# Learned estimates of DFT results for known or invented materials (not simulated directly)

| crystal | method | remark | valence band step from the second layer to the first layer [eV] |
|---|---|---|---|
| ZnxMg1−xTe (x = 0.0625)/CdxMg1−xTe (x = 0.125) heterostructure on CdTe(001) | ML-HSE06 + spin-orbit coupling | this method failed a lab check | -0.03 |